Output of a DFT surrogate for known or invented materials (not calculations):

Calculations on cubic Rb2SeCl6 (Fm-3m) (evaluated at temperature T = 300 K) with ML-r2SCAN+rVV10 yield a κ_lat without phonon-isotope scattering of 0.78 W/(m·K).
With ML-HSE06 hybrid DFT, we obtain for the (001) surface of PdVF5 (C2/c) (from the bulk band edges) an ionisation energy of 7.83 eV.
Calculations on In(101) on Na2O(111) (antifluorite structure) with ML-r2SCAN+rVV10 with HSE06 band edges yield an n-type SBH of 1.45 eV.
Calculations on the titanium nitride (001)–lead tungstate (001) interface with ML-r2SCAN+rVV10 with HSE06 band edges yield an n-type SBH of 0.64 eV.
With ML-r2SCAN meta-GGA, we obtain for the (100) monoclinic Ca5Re3Sm4 surface (P2_1/m) a workfunction of 2.75 eV.
Calculations on HfTe2O8 (P213) with ML-DFT (PBEsol) yield an E_f of -1.57 eV per atom.
Calculations on hexagonal zirconium(0001) on monoclinic CaGa4O7(100) with ML-r2SCAN+rVV10 (remark: this method failed a lab check) yield a W_sep of 3.59 J/m².
Calculations on trigonal AuSc3CN (P-3m1) with ML-r2SCAN meta-GGA yield an E_f of -1.15 eV per atom.
With ML-PBE0, we obtain for monoclinic Na2AlZrP3O12 (Cc) a static dielectric constant ε_0 of 8.9.
Calculations on the (001) tetragonal PdHgCs2F6 surface (I4/mmm) with ML-r2SCAN meta-GGA yield an ionisation energy of 4.81 eV.
With ML-r2SCAN+rVV10 on a learned potential's paths, we obtain for sulfur hopping between interstitial positions in orthorhombic CdMg2TeS2 (Cmc2_1) (path: the easiest) a migration barrier E_m of 0.57 eV.
With ML-r2SCAN+rVV10 with HSE06 band edges, we obtain for F-43m ScPtSb(110) on I41/amd NbBO4(100) a hole barrier from ScPtSb into NbBO4 of 3.91 eV.
Calculations on triclinic Sc12Ge5S28 (P1) with ML-r2SCAN+rVV10 yield an E_f of -1.57 eV per atom.
Calculations on tetragonal Hg2SrF8 (I422) (evaluated at temperature T = 300 K) with ML-r2SCAN meta-GGA yield a κ_lat without phonon-isotope scattering of 1.02 W/(m·K).
Calculations on Te vacancy in Ag2CdSiTeS3 (Cm) with ML-HSE06 hybrid DFT (remark: further charges may be stable) yield a (0/1−) acceptor level above the valence band of 1.19 eV.
Calculations on the Al0.75In0.25P/In0.375Ga0.625As0.9375P0.0625 interface on a (001) GaAs substrate with ML-HSE06 + spin-orbit coupling (remark: this method failed a lab check) yield a hole barrier from In0.25Al0.75P into In0.375Ga0.625As0.9375P0.0625 of -0.94 eV.